Values estimated by a neural network for real and hypothetical materials (not first-principles results)

| crystal | functional | remark | result |
|---|---|---|---|
| In0.6875Ga0.3125As0.625P0.375–InxAl1−xP (x = 0.8125) heterointerface grown on GaSb(001) | ML-HSE06+SOC | this method failed a lab check | valence-band edge of In0.6875Ga0.3125As0.625P0.375 above that of In0.8125Al0.1875P 0.29 eV |
| GaAs1−xPx (x = 0.5)–Hg0.1875Zn0.5625Mg0.25Se heterointerface grown on Zn0.875Cd0.125Se(001) | ML-HSE06+SOC | this method failed a lab check | valence-band edge of GaAs0.5P0.5 above that of Hg0.1875Zn0.5625Mg0.25Se 0.71 eV |
| AlAs1−xPx (x = 0.5)–In0.5Al0.5As0.5P0.5 heterointerface grown on GaAs(001) | ML-HSE06+SOC | this method failed a lab check | valence-band edge of AlAs0.5P0.5 above that of In0.5Al0.5As0.5P0.5 -0.33 eV |
| InxGa1−xN (x = 0.1875)–AlxGa1−xN (x = 0.5) heterointerface grown on ZnO(0001) | ML-HSE06+SOC | this method failed a lab check | valence-band edge of In0.1875Ga0.8125N above that of Al0.5Ga0.5N 0.39 eV |
| AlxGa1−xAs (x = 0.9375)–In0.125Ga0.875As0.8125P0.1875 heterointerface grown on GaAs(001) | ML-HSE06+SOC | this method failed a lab check | valence-band edge of Al0.9375Ga0.0625As above that of In0.125Ga0.875As0.8125P0.1875 -0.50 eV |
| GaAs1−xSbx (x = 0.8125)–InxAl1−xAs (x = 0.5) heterointerface grown on InP(001) | ML-HSE06+SOC | this method failed a lab check | valence-band edge of GaAs0.1875Sb0.8125 above that of In0.5Al0.5As 0.99 eV |
| InP1−xSbx (x = 0.1875)–AlxGa1−xSb (x = 0.0625) heterointerface grown on InP(001) | ML-HSE06+SOC | this method failed a lab check | valence-band edge of InP0.8125Sb0.1875 above that of Al0.0625Ga0.9375Sb -0.76 eV |
| GaxAl1−xN (x = 0.25)–In0.125Al0.625Ga0.25N heterointerface grown on Al0.1875Ga0.8125N(0001) | ML-HSE06+SOC | this method failed a lab check | valence-band edge of Ga0.25Al0.75N above that of In0.125Al0.625Ga0.25N -0.20 eV |
| gallium antimonide–gallium phosphide heterointerface grown on InAs(001) | ML-HSE06+SOC | this method failed a lab check | valence-band edge of GaSb above that of GaP 0.45 eV |
| Al0.875Ga0.125As0.875P0.125–Al0.25Ga0.75P0.5Sb0.5 heterointerface grown on GaAs(001) | ML-HSE06+SOC | this method failed a lab check | valence-band edge of Al0.875Ga0.125As0.875P0.125 above that of Al0.25Ga0.75P0.5Sb0.5 -0.89 eV |
| Si1−xGex (x = 0.53125)–silicon heterointerface grown on Ge(001) | ML-HSE06+SOC | this method failed a lab check | valence-band edge of Si0.46875Ge0.53125 above that of Si 0.25 eV |
| In0.625Ga0.375P0.625Sb0.375–In0.4375Al0.4375Ga0.125As heterointerface grown on InP(001) | ML-HSE06+SOC | this method failed a lab check | valence-band edge of In0.625Ga0.375P0.625Sb0.375 above that of In0.4375Al0.4375Ga0.125As 0.49 eV |
| CdxMg1−xS (x = 0.9375)–InxGa1−xSb (x = 0.4375) heterointerface grown on InP(001) | ML-HSE06+SOC | this method failed a lab check | valence-band edge of Cd0.9375Mg0.0625S above that of In0.4375Ga0.5625Sb -2.31 eV |
| MgSe1−xTex (x = 0.875)–In0.75Al0.25As0.125P0.875 heterointerface grown on InP(001) | ML-HSE06+SOC | this method failed a lab check | valence-band edge of MgSe0.125Te0.875 above that of In0.75Al0.25As0.125P0.875 -0.09 eV |
| gallium antimonide–Hg0.5625Zn0.4375S0.8125Te0.1875 heterointerface grown on Zn0.25Cd0.75Se(001) | ML-HSE06+SOC | this method failed a lab check | valence-band edge of GaSb above that of Hg0.5625Zn0.4375S0.8125Te0.1875 1.09 eV |
| gallium antimonide–In0.3125Ga0.6875As0.5Sb0.5 heterointerface grown on GaSb(001) | ML-HSE06+SOC | this method failed a lab check | valence-band edge of GaSb above that of In0.3125Ga0.6875As0.5Sb0.5 0.17 eV |
| zinc selenide–Hg0.4375Zn0.125Mg0.4375S0.75Te0.25 heterointerface grown on GaAs(110) | ML-HSE06+SOC | this method failed a lab check | valence-band edge of ZnSe above that of Hg0.4375Zn0.125Mg0.4375S0.75Te0.25 -0.28 eV |
| ZnxCd1−xTe (x = 0.0625)–HgxMg1−xTe (x = 0.0625) heterointerface grown on CdTe(001) | ML-HSE06+SOC | this method failed a lab check | valence-band edge of Zn0.0625Cd0.9375Te above that of Hg0.0625Mg0.9375Te 0.58 eV |
| MgS0.9375Se0.0625/AlAs0.25P0.75 on Al0.9375Ga0.0625As(110) | ML-HSE06+SOC | this method failed a lab check | valence-band edge of MgS0.9375Se0.0625 above that of AlAs0.25P0.75 -1.90 eV |
| zinc telluride–AlAs1−xSbx (x = 0.25) heterointerface grown on GaAs(110) | ML-HSE06+SOC | this method failed a lab check | valence-band edge of ZnTe above that of AlAs0.75Sb0.25 0.31 eV |
| AlAs0.875P0.125/AlAs0.8125P0.1875 on AlP0.625Sb0.375(001) | ML-HSE06+SOC | this method failed a lab check | valence-band edge of AlAs0.875P0.125 above that of AlAs0.8125P0.1875 0.02 eV |
| Hg0.125Zn0.375Cd0.5S0.4375Se0.5625–InxGa1−xP (x = 0.4375) heterointerface grown on InP(001) | ML-HSE06+SOC | this method failed a lab check | valence-band edge of Hg0.125Zn0.375Cd0.5S0.4375Se0.5625 above that of In0.4375Ga0.5625P -0.61 eV |
| indium phosphide–In0.125Al0.6875Ga0.1875As0.5625Sb0.4375 heterointerface grown on InAs(001) | ML-HSE06+SOC | this method failed a lab check | valence-band edge of InP above that of In0.125Al0.6875Ga0.1875As0.5625Sb0.4375 -0.38 eV |
| InAs0.5625P0.4375/GaSb on GaAs(001) | ML-HSE06+SOC | this method failed a lab check | valence-band edge of InAs0.5625P0.4375 above that of GaSb -1.00 eV |